Machine-learning estimates for materials that may not exist.

- P21/c MoO2(10-1) on Pnma CaZrO3(010): ML-r2SCAN+rVV10 with HSE06 band edges (remark: this method failed a lab check) electron barrier height 2.62 eV
- strontium(0001) [P6_3/mmc] on top of germanium monosulfide (100) [Pnma]: ML-r2SCAN+rVV10 with HSE06 band edges (remark: this method failed a lab check) electron barrier height 0.44 eV
- nickel ditelluride (0001) [P-3m1] on top of zirconia(100) [Pca2_1]: ML-r2SCAN+rVV10 with HSE06 band edges (remark: this method failed a lab check) electron barrier height 1.98 eV
- tungsten ditelluride (001) [Pmn2_1] on top of tantalum pentoxide (100) [C2/c], coincidence cell 2: ML-r2SCAN+rVV10 with HSE06 band edges (remark: this method failed a lab check) electron barrier height 0.74 eV
- molybdenum dioxide (100) [P4_2/mnm] on top of strontium sulfide (100) [Fm-3m]: ML-r2SCAN+rVV10 with HSE06 band edges (remark: this method failed a lab check) electron barrier height 2.95 eV
- dinickel silicide (101) [Pnma] on top of tantalum pentoxide (110) [C2/c]: ML-r2SCAN+rVV10 with HSE06 band edges (remark: this method failed a lab check) electron barrier height 1.38 eV
- SrTl(111) [Pm-3m] on top of SrAgP(0001) [P6_3/mmc]: ML-r2SCAN+rVV10 with HSE06 band edges (remark: this method failed a lab check) electron barrier height 0.84 eV
- nickel monoboride (010) [Cmcm] on top of silicon disulfide (010) [Ibam]: ML-r2SCAN+rVV10 with HSE06 band edges (remark: this method failed a lab check) electron barrier height 1.34 eV
- YMg(110) [Pm-3m] on top of potassium hexafluorosilicate (111) [Fm-3m]: ML-r2SCAN+rVV10 with HSE06 band edges (remark: this method failed a lab check) electron barrier height 2.36 eV
- yttrium antimonide (100) [Fm-3m] on top of Sr3P2O8(01-12) [R-3m]: ML-r2SCAN+rVV10 with HSE06 band edges (remark: this method failed a lab check) electron barrier height 2.80 eV
- I41md NbP(101) on Fm-3m CaS(100): ML-r2SCAN+rVV10 with HSE06 band edges (remark: this method failed a lab check) electron barrier height 0.98 eV
- P-6m2 MoP(10-10) on F-43m BeSe(110): ML-r2SCAN+rVV10 with HSE06 band edges (remark: this method failed a lab check) electron barrier height 1.66 eV
- P63/mmc Cd(10-11) on C2/m AlNbO4(110): ML-r2SCAN+rVV10 with HSE06 band edges (remark: this method failed a lab check) electron barrier height 0.94 eV
- niobium diarsenide (20-1) [C2/m] on top of sodium arsenide (10-10) [P6_3/mmc], coincidence cell 3: ML-r2SCAN+rVV10 with HSE06 band edges (remark: this method failed a lab check) electron barrier height 0.17 eV
- aluminum(100) [Fm-3m] on top of silver indium telluride (110) [I-42d]: ML-r2SCAN+rVV10 with HSE06 band edges (remark: this method failed a lab check) electron barrier height 0.02 eV
- vanadium nitride (100) [Fm-3m] on top of sodium telluride (111) [Fm-3m]: ML-r2SCAN+rVV10 with HSE06 band edges (remark: this method failed a lab check) electron barrier height 1.26 eV